These calculated values have been blurred a little, so none is exact

We ran approximate HSE06 on a C interstitial beside substitutional B on the C sublattice in 4H-SiC in P63mc (remark: B_C–C_i(+2) has rearranged away from the named sites; B_C–C_i(+1) has rearranged away from the named sites) and found that its +2/+1 thermodynamic level (from VBM) is 1.01 eV.
When a nearest-neighbor pair of N on the O site and a C_Al substitution in α-Al2O3 is calculated with approximate HSE06 (remark: C_Al–N_O(-4) has rearranged away from the named sites; C_Al–N_O(-4) may not be converged; the host may rearrange around C_Al–N_O(-4)), the -3/-4 ionization level above the VBM is 7.35 eV.
When a complex of an In_Ga substitution and Sc at a Ga site in wurtzite GaN is calculated with approximate HSE06, the E_B (neutral) is -0.03 eV.
When N on O's site next to Si on Hf's site in HfZrO4 in Pc (an ordered alloy) is calculated with approximate HSE06, the stabilization energy of the pair in N_O(+2) + Si_Hf(0) → N_O–Si_Hf(+2) is 1.78 eV.
When the O interstitial in the first coordination shell of an interstitial O atom in monoclinic HfO2 in P21/c is calculated with approximate HSE06 (remark: O_i–O_i(-4) may not be converged), the binding energy evaluated at mid-gap is -0.51 eV.
We ran approximate HSE06 on P on Si's site next to interstitial O in silicon and found that its equilibrium binding energy at the conduction band's bottom is 0.21 eV.
We ran approximate HSE06 on Y on Al's site next to Zn on Al's site in wurtzite AlN and found that its energy lowering upon pairing, Y_Al(0) + Zn_Al(+1) → Y_Al–Zn_Al(+1) is 0.69 eV.
We ran approximate HSE06 on the Cu_Ga-H_i complex in zinc-blende GaAs in F-43m and found that its complex binding energy for total charge 0 is 1.51 eV.